Estimates for ideal, clean interfaces

tetragonal NbP(101) on a hexagonal Ho(0001) substrate was studied in ML-estimated r2SCAN+rVV10, where its ideal work of separation equals 3.99 J m⁻².
Within ML-estimated r2SCAN+rVV10, hexagonal Dy(0001) on a tetragonal Zr3Te(101) substrate is found to have an ideal work of separation of 2.22 J m⁻².
Within ML-estimated r2SCAN+rVV10, Ga(010) deposited on Mo2B(101) (remark: this method has passed no lab check, and failed one on pairs that react) is found to have an ideal work of separation of 3.56 J m⁻².
RuAl(110) deposited on Mg-terminated MgB2(0001) was studied in ML-estimated r2SCAN+rVV10 (remark: this method has passed no lab check, and failed one on pairs that react), where its ideal work of separation equals 3.16 J m⁻².
tetragonal Mo5Si3(100) on a hexagonal Tb(10-11) substrate was studied in ML-estimated r2SCAN+rVV10, where its ideal work of separation equals 3.52 J m⁻².
Within ML-estimated r2SCAN+rVV10, cubic DyH2(111) on a cubic HfW2(111) substrate is found to have an ideal work of separation of 2.96 J m⁻².
orthorhombic AuSn4(010) on a perovskite Ti3AlC(100) substrate was studied in ML-estimated r2SCAN+rVV10, where its ideal work of separation equals 2.34 J m⁻².
Within ML-estimated r2SCAN+rVV10, Mg(0001) deposited on S-terminated Ti2SC(0001) (remark: this method has passed no lab check, and failed one on pairs that react) is found to have an ideal work of separation of 1.86 J m⁻².